Properties predicted by machine learning for real and hypothetical materials.

With ML-r²SCAN+U, we obtain for W$_{8}$Sc$_{7}$BiMg$_{16}$O$_{48}$ [#2] an E of 223 GPa. With ML-r2SCAN, we obtain for Sr2La3MgPd2 [R3] a transverse sound velocity of 1.50 km s⁻¹.